Estimated by a model fitted to DFT

{"formula": "rhombohedral CaPtF6 (11-20) with a cubic GaSb (110) overlayer", "xc": "ML-r2SCAN+rVV10", "work of separation [J/m²]": 0.7}
{"formula": "I4/mcm Ba3SiO5(001) on Fd-3m La2Sn2O7(100)", "xc": "ML-r2SCAN+rVV10", "work of separation [J/m²]": 2.4}
{"formula": "rhombohedral KDyS2 (0001) with a rhombohedral CdCl2 (0001) overlayer", "xc": "ML-r2SCAN+rVV10", "work of separation [J/m²]": 0.2}
{"formula": "Nb-terminated NbB2 (0001) with a CuAu (101) overlayer", "xc": "ML-r2SCAN+rVV10", "remark": "this method has passed no lab check, and failed one on pairs that react", "work of separation [J/m²]": 4}
{"formula": "low-BaSi2O5 (100) with a monoclinic NbSb2 (10-1) overlayer", "xc": "ML-r2SCAN+rVV10", "remark": "this method failed a lab check: work of separation", "work of separation [J/m²]": 0.3}
{"formula": "VSi2 (0001) with a Sb (0001) overlayer", "xc": "ML-r2SCAN+rVV10", "remark": "this method has passed no lab check, and failed one on pairs that react", "work of separation [J/m²]": 1.2}
{"formula": "rhombohedral KErTe2 (10-11) with a trigonal MgAl2C2 (0001) overlayer", "xc": "ML-r2SCAN+rVV10", "work of separation [J/m²]": 0.4}
{"formula": "tetragonal Ti5Se4 (100) with a cubic Ca (111) overlayer", "xc": "ML-r2SCAN+rVV10", "work of separation [J/m²]": 1.1}
{"formula": "Pm-3m LiTl(110) on Pm-3m ScAl3(110)", "xc": "ML-r2SCAN+rVV10", "work of separation [J/m²]": 1.5}
{"formula": "cubic TmMg (100) with a face-centered cubic Au (110) overlayer", "xc": "ML-r2SCAN+rVV10", "work of separation [J/m²]": 3.8}
{"formula": "cubic Ca3BiN (100) with a D8m W5Si3 (100) overlayer", "xc": "ML-r2SCAN+rVV10", "remark": "this method failed a lab check: work of separation", "work of separation [J/m²]": 2.4}
{"formula": "face-centered cubic Al (110) with a cubic MgPd (110) overlayer", "xc": "ML-r2SCAN+rVV10", "work of separation [J/m²]": 2.3}
{"formula": "rhombohedral Ga7Te10 (01-12) with a cubic ZnAl2O4 (110) overlayer", "xc": "ML-r2SCAN+rVV10", "work of separation [J/m²]": 0.9}
{"formula": "cubic AgBr (100) with a TaN (10-10) (P-6m2) overlayer", "xc": "ML-r2SCAN+rVV10", "remark": "this method failed a lab check: work of separation", "work of separation [J/m²]": 0.6}
{"formula": "rhombohedral Bi2Se3 (0001) with a cubic LaPd3 (100) overlayer", "xc": "ML-r2SCAN+rVV10", "remark": "this method failed a lab check: work of separation", "work of separation [J/m²]": 1.5}
{"formula": "Im-3m Ta(100) on Pm-3m YbIn(100)", "xc": "ML-r2SCAN+rVV10", "work of separation [J/m²]": 3.1}
{"formula": "P-6m2 MoC(11-20) on I4/mcm CuAl2(110)", "xc": "ML-r2SCAN+rVV10", "work of separation [J/m²]": 3.4}
{"formula": "NiAl(110) on La2O3(0001) (A-type sesquioxide structure)", "xc": "ML-r2SCAN+rVV10", "remark": "this method failed a lab check: a work of adhesion's change between two substrates", "work of separation [J/m²]": 1.1}
{"formula": "Pm-3m AuZn(110) on Fm-3m CoSi2(110)", "xc": "ML-r2SCAN+rVV10", "work of separation [J/m²]": 2.5}
{"formula": "tetragonal Pr2O2Te (101) with a rhombohedral LaCuO2 (11-20) overlayer", "xc": "ML-r2SCAN+rVV10", "work of separation [J/m²]": 1}
{"formula": "rhombohedral GeTe (11-20) with a tetragonal Hf3Te2 (001) overlayer", "xc": "ML-r2SCAN+rVV10", "remark": "this method failed a lab check: work of separation", "work of separation [J/m²]": 0.4}
{"formula": "rhombohedral SrCN2 (01-12) with a hexagonal CuScO2 (10-10) overlayer", "xc": "ML-r2SCAN+rVV10", "work of separation [J/m²]": 0.7}
{"formula": "monoclinic Li3TaO4 (001) with a monoclinic Ga2O3 (100) overlayer", "xc": "ML-r2SCAN+rVV10", "work of separation [J/m²]": 1.8}
{"formula": "orthorhombic Pd3B (110) with an orthorhombic TiSi (001) overlayer", "xc": "ML-r2SCAN+rVV10", "work of separation [J/m²]": 3.2}